Surrogate-model predictions

[ML-predicted HSE06] β-Ga2O3, O monovacancy paired with a single P atom replacing Ga at nearest-neighbour distance: charge-neutral pair binding energy = 0.43 eV
[ML-estimated HSE06] diamond cubic Si (Fd-3m), Pd_Si-Se_Si complex: energy released by the reaction Pd_Si(0) + Se_Si(+1) → Pd_Si–Se_Si(+1) = 1.34 eV
[surrogate HSE06] h-BN, nearest-neighbor pair of a Cl atom at an interstitial site and Mg substituting for B: binding energy for Mg_B(+1) + Cl_i(+1) → Mg_B–Cl_i(+2) = 0.85 eV
[ML-HSE06] zinc-blende SiGe, extra, interstitial sodium atom beside tin substituting for germanium, an ordered alloy: charge-neutral pair binding energy = 0.11 eV